Machine-learning estimates, not calculations

orthorhombic Sn2S3 (001) on top of trigonal Tm2O2S (01-11) by estimated r2SCAN+rVV10 -> work of separation W_sep 0.36 J/m2
tetragonal MnAl (001) on top of cubic GaP (100) by estimated r2SCAN+rVV10 (remark: this method failed a lab check: work of separation) -> work of separation W_sep 2.7 J/m2
cubic Pd3Sn (110) on top of monoclinic Pb2O3 (100) by estimated r2SCAN+rVV10 (remark: this method failed a lab check: work of separation) -> work of separation W_sep 1.63 J/m2
Ba (110) on a LiTaO3 (11−20) (lithium niobate structure) substrate by estimated r2SCAN+rVV10 (remark: this method failed a lab check: a work of adhesion's change between two substrates) -> work of separation W_sep 1.36 J/m2
Fm-3m Co2MnGa(110) on Fddd TiSi2(001) by estimated r2SCAN+rVV10 -> work of separation W_sep 4.06 J/m2
P42/mnm Bi2MgO6(101) on Pnma SrZnO2(001) by estimated r2SCAN+rVV10 -> work of separation W_sep 1.81 J/m2
orthorhombic Pd2B (110) on top of yellow TlI (001) by estimated r2SCAN+rVV10 (remark: this method failed a lab check: work of separation) -> work of separation W_sep 0.99 J/m2
rhombohedral Ge4As2Te7 (0001) on top of tetragonal Ga2Te5 (100) by estimated r2SCAN+rVV10 -> work of separation W_sep 0.24 J/m2